Formula; Functional; Remark; Hole barrier from the first layer into the second [eV]
In0.6875Ga0.3125As0.375Sb0.625/In0.5625Ga0.4375As on In0.25Al0.75Sb(001); ML-HSE06 + spin-orbit coupling; this method failed a lab check; 0.14
Zn₀.₈₁₂₅Mg₀.₁₈₇₅O/Mg₀.₂₅Cd₀.₀₆₂₅Zn₀.₆₈₇₅O heterojunction, pseudomorphic on ZnO(0001); ML-HSE06 + spin-orbit coupling; this method failed a lab check; 0.05
In0.4375Ga0.5625Sb/GaAs0.5625Sb0.4375 on GaAs0.3125Sb0.6875(001); ML-HSE06 + spin-orbit coupling; this method failed a lab check; 0.50
Al₀.₉₃₇₅In₀.₀₆₂₅Sb/In₀.₃₁₂₅Ga₀.₆₈₇₅As₀.₀₆₂₅Sb₀.₉₃₇₅ heterojunction, pseudomorphic on In₀.₄₃₇₅Ga₀.₅₆₂₅Sb(001); ML-HSE06 + spin-orbit coupling; this method failed a lab check; -0.40